At the ML-DFT (r2SCAN) level, NaErGe2O6 in P-1 shows a high-frequency relative permittivity of 3.12.
At the ML-DFT (r2SCAN) level, BaAuGaSe₃ (barium gold gallium selenide) in Fdd2 shows a r2SCAN-calculated ε_inf of 6.48.
At the ML-DFT (r2SCAN) level, Zn₂GeTe₄ in P1 shows a r2SCAN-calculated ε_inf of 9.9.
At the ML-DFT (r2SCAN) level, Cu₂Hf₂O₅ (copper hafnium oxide) in Immm shows a high-frequency relative permittivity of 5.18.
At the ML-r2SCAN and r2SCAN+rVV10 level, K2AuCl2F2 in Pmm2 shows a high-frequency relative permittivity of 2.91.
According to ML-hybrid DFT (HSE06), MgH₂ (magnesium hydride) in P4₂/mnm has a high-frequency relative permittivity of 3.56.
According to ML-hybrid DFT (HSE06), LiAl3ON3H in C2/c has a high-frequency relative permittivity of 3.29.
At the ML-r2SCAN and HSE06 level, ScTa₇O₁₉ (scandium tantalum oxide) in P6̄c2 shows a high-frequency relative permittivity of 4.70.
According to ML-r2SCANh, AgBiO₂ (silver bismuth oxide) in P1 has a high-frequency relative permittivity of 5.43.
According to ML-DFT (r2SCAN), RbTlO (rubidium thallium oxide) in C2/m has a high-frequency relative permittivity of 4.62.
At the ML-hybrid DFT (HSE06) level, Ga₃MgGeN₅ in Cmc2₁ shows a high-frequency relative permittivity of 4.99.
At the ML-HSE06, on the structure from r2SCAN level, Ba₃O₂Te in Cmmm shows a HSE06 electronic dielectric constant of 4.46.
According to ML-DFT (r2SCAN), Mg₄SSe₃ in I4̄2m has a r2SCAN-calculated ε_inf of 4.13.
At the ML-hybrid DFT (HSE06) level, GaAlTiScAsO₉ in Cm shows a high-frequency relative permittivity of 4.03.
According to ML-DFT (r2SCAN), TlPbOF in Pbcm has a r2SCAN-calculated ε_inf of 5.15.
According to ML-hybrid DFT (HSE06), CrTiTaO₆ (chromium titanium tantalum oxide) in P4₂nm has a high-frequency relative permittivity of 5.34.
According to ML-hybrid DFT (HSE06), Ba₂CWO₆ in C2/m has a high-frequency relative permittivity of 3.66.
According to ML-hybrid DFT (HSE06), GaOF3 in P212121 has a high-frequency relative permittivity of 2.29.
At the ML-hybrid DFT (HSE06) level, Sc₃Al₅O₁₂ (scandium aluminum oxide) in Ia3̄d shows a high-frequency relative permittivity of 3.48.
According to ML-DFT (r2SCAN), Sr₂CdSb₂ (strontium cadmium antimonide) in Cmc2₁ has a r2SCAN-calculated ε_inf of 10.0.
At the ML-r2SCAN and r2SCAN+rVV10 level, Cs₃K₂Sc₅S₁₀ (cesium potassium scandium sulfide) in P2₁/c shows a high-frequency relative permittivity of 5.06.
According to ML-hybrid DFT (HSE06), Ba2TaN3 in C2/c has a high-frequency relative permittivity of 5.32.
At the ML-hybrid DFT (HSE06) level, Al₃Gd₂Te₅O₂₀F₅ in P2₁ shows a high-frequency relative permittivity of 3.24.
At the ML-DFT (r2SCAN) level, SrGeOSe₂ in P2₁2₁2₁ shows a high-frequency relative permittivity of 4.59.
According to ML-hybrid DFT (HSE06), OsO₂ (osmium oxide) in P3₁21 has a high-frequency relative permittivity of 12.9.
At the ML-hybrid DFT (HSE06) level, FePO₄·2H₂O in P2₁/c shows a high-frequency relative permittivity of 2.94.
At the ML-DFT (r2SCAN) level, V₂Ba₃Se₃S₄ in Pnnn shows a r2SCAN-calculated ε_inf of 6.91.
At the ML-hybrid DFT (HSE06) level, MgTa₂O₆ (magnesium tantalum oxide) in Pm3̄ shows a high-frequency relative permittivity of 4.58.
According to ML-DFT (r2SCAN), SrMg₂WN₄ (strontium magnesium tungsten nitride) in P3₁21 has a r2SCAN-calculated ε_inf of 5.01.
According to ML-r2SCAN and r2SCAN+rVV10, Na₄MgWO₆ (sodium magnesium tungsten oxide) in C2 has a high-frequency relative permittivity of 3.33.
According to ML-HSE06, on the structure from r2SCAN+rVV10, TlH2 in P21/c has a HSE06 electronic dielectric constant of 5.95.
At the ML-hybrid DFT (HSE06) level, C12H17NO2S4 in P-1 shows a high-frequency relative permittivity of 3.04.